Estimates from a network trained on simulations for materials that may not exist

ML-r²SCAN run on Y8CN3P3 [R-3m] finished: longitudinal sound speed = 6.61 km/s
ML-r²SCAN+U run on Al2InTi3(PO4)6 [R3] finished: longitudinal sound speed = 8.06 km/s